HgBi2S4 bilayer
functional: ML-r2SCAN+rVV10
remark: this method failed a lab check
work of separation: 0.501 J/m²

InSe2 bilayer
functional: ML-r2SCAN+rVV10
remark: this method failed a lab check
work of separation: 0.302 J/m²

BaSnF4 bilayer
functional: ML-r2SCAN+rVV10
remark: this method failed a lab check
work of separation: 0.322 J/m²

YPSe3 bilayer
functional: ML-r2SCAN+rVV10
remark: this method failed a lab check
work of separation: 0.241 J/m²

Mn(SeH)2 bilayer
functional: ML-r2SCAN+rVV10
remark: this method failed a lab check
work of separation: 0.321 J/m²

MgMoTeO6 bilayer
functional: ML-r2SCAN+rVV10
remark: this method failed a lab check
work of separation: 0.513 J/m²

NaTaCl6 bilayer
functional: ML-r2SCAN+rVV10
remark: this method failed a lab check
work of separation: 0.217 J/m²

NiSbS3 bilayer
functional: ML-r2SCAN+rVV10
remark: this method failed a lab check
work of separation: 0.366 J/m²

RhSeCl bilayer
functional: ML-r2SCAN+rVV10
remark: this method failed a lab check
work of separation: 0.276 J/m²

CdCl2 bilayer
functional: ML-r2SCAN+rVV10
remark: this method failed a lab check
work of separation: 0.181 J/m²

bilayer PdTeO3
functional: ML-r2SCAN+rVV10
remark: this method failed a lab check
work of separation: 0.564 J/m²

MoO2F2 bilayer
functional: ML-r2SCAN+rVV10
remark: this method failed a lab check
work of separation: 0.297 J/m²

Mo6AgS6 bilayer
functional: ML-r2SCAN+rVV10
remark: this method failed a lab check
work of separation: 0.379 J/m²

Ca2CoO2Br2 bilayer
functional: ML-r2SCAN+rVV10
remark: this method failed a lab check
work of separation: 0.297 J/m²

CdInAcTe4 bilayer
functional: ML-r2SCAN+rVV10
remark: this method failed a lab check
work of separation: 0.282 J/m²

bilayer NbReTe4
functional: ML-r2SCAN+rVV10
remark: this method failed a lab check
work of separation: 0.347 J/m²

bilayer Zn(OH)2
functional: ML-r2SCAN+rVV10
remark: this method failed a lab check
work of separation: 0.530 J/m²

bilayer TaO2I
functional: ML-r2SCAN+rVV10
remark: this method failed a lab check
work of separation: 0.275 J/m²

bilayer Li2WSe4
functional: ML-r2SCAN+rVV10
remark: this method failed a lab check
work of separation: 0.205 J/m²

bilayer Sb4Te3Se3
functional: ML-r2SCAN+rVV10
remark: this method failed a lab check
work of separation: 0.310 J/m²

AlS2 bilayer
functional: ML-r2SCAN+rVV10
remark: this method failed a lab check
work of separation: 0.283 J/m²

bilayer FeGa2S4
functional: ML-r2SCAN+rVV10
remark: this method failed a lab check
work of separation: 0.263 J/m²

InOBr bilayer
functional: ML-r2SCAN+rVV10
remark: this method failed a lab check
work of separation: 0.214 J/m²

bilayer Nb2AgTe4
functional: ML-r2SCAN+rVV10
remark: this method failed a lab check
work of separation: 0.449 J/m²